# Properties predicted by machine learning for materials that may not exist (not simulated directly)

Task: estimate the ML-r2SCAN+D3 result for amorphous As41Te46Se13 (remark: a learned potential made the glass).
Answer: formation energy 0.1 eV per atom

Task: estimate the ML-r2SCAN meta-GGA result for AgVWO₆ (P3̄1c).
Answer: incompressibility 91 GPa